Output of a DFT surrogate for materials that may not exist:

We ran ML-r2SCAN with hybrid band edges on the Sc₀.₈Sm₀.₂O₀.₉₁Cl₀.₃₉/4H-SiC heterojunction (remark: a learned potential made the glass; this method failed a lab check; 4f levels left out) and found that its conduction band lineup (Sc₀.₈Sm₀.₂O₀.₉₁Cl₀.₃₉ measured from 4H-SiC) is 0.30 eV.